crystal  space group  system  theory  remark  (+/0) defect level above the top of the valence band [eV]
Sc2Si2O7  C2/m  Si-site P  ML-r2SCAN with HSE06 band edges  further charges may be stable  5.49
Rb2BaGeTe4  Pmn21  Te vacancy defect  ML-HSE  further charges may be stable  0.43